| Formula | Symmetry | Method | Bulk modulus B [GPa] |
|---|---|---|---|
| double perovskite BiYSr2O6 | - | ML-DFT-r2SCAN | 130 |
| tetragonal CdMg3Gd4Sb4O4 | P4/nmm, tetragonal | ML-DFT-r2SCAN | 69 |